{"formula": "HfS2 monolayer contacted by Sc(0001)", "xc": "ML-r2SCAN+rVV10 with HSE06 band edges", "remark": "this method failed a lab check", "electron barrier [eV]": 0.34}
{"formula": "tellurium in aluminum at 550 K", "xc": "ML-DFT (r2SCAN)", "free energy of segregation to grain boundaries [eV]": -1.09}
{"formula": "a-Hf21.1Al7.5La7.2O64.2", "xc": "ML-r2SCAN+rVV10", "remark": "a learned potential made the glass", "Young's modulus [GPa]": 128}
{"formula": "Ti2VC2", "sg": "C2/m", "xc": "ML-DFT (r2SCAN)", "remark": "without LO-TO splitting", "highest zone-center phonon [cm⁻¹]": 727}
{"formula": "amorphous Si78La17Al5 oxynitride with 59% N", "xc": "ML-r2SCAN with HSE06's shift", "remark": "a learned potential made the glass; this method failed a lab check", "predicted Tauc gap [eV]": 4.63}
{"formula": "a-Si31.6Sc2O66.3", "xc": "ML-DFT (r2SCAN)", "remark": "a learned potential made the glass", "predicted gap with tail states [eV]": 5.04}
{"formula": "amorphous Sb21Ga9Se70", "xc": "ML-r2SCAN+D3", "remark": "a learned potential made the glass", "formation energy [eV/atom]": -0.18}
{"formula": "arsenene monolayer contacted by PtTe", "xc": "ML-r2SCAN+rVV10 with HSE06 band edges", "remark": "this method failed a lab check", "electron barrier [eV]": 1.10}
{"formula": "Al0.25In0.75As/Mg0.875Hg0.125Se heterojunction (substrate: InP(001))", "xc": "ML-HSE06 with spin–orbit coupling", "remark": "this method failed a lab check", "hole barrier from the first layer into the second [eV]": 1.36}
{"formula": "amorphous Pt90Al10 oxynitride with 50% N", "xc": "ML-DFT (r2SCAN)", "remark": "a learned potential made the glass", "static dielectric constant": 16.5}
{"formula": "crystalline Au3Ta on amorphous ZrO2", "xc": "ML-DFT (r2SCAN)", "remark": "a learned potential made the glass", "unrelaxed work of separation [J/m²]": 2.29}
{"formula": "C18H4N2O4", "sg": "P21/c", "xc": "ML-r2SCAN+rVV10", "electron effective mass [electron masses]": 3.6}
{"formula": "GaAs–a-GaO0.6N0.6 interface", "xc": "ML-r2SCAN with hybrid band edges", "remark": "a learned potential made the glass; this method failed a lab check", "electron barrier [eV]": -0.19}
{"formula": "Mg2P2Se6", "sg": "R-3", "case": "Cl on Se's site", "xc": "ML-hybrid DFT (HSE06)", "remark": "further charges may be stable", "transition level above valence band (+1/0) [eV]": 1.16}
{"formula": "a-GeAsTeSe (atomic ratio Ge:As:Te:Se = 34:18:13:35)", "xc": "an ML model of a learned potential", "density [g/cm³]": 4.67}
{"formula": "Ti5Ge", "sg": "P-3m1", "xc": "ML-DFT (PBEsol)", "phonon-limited resistivity at 300 K [μΩ cm]": 118}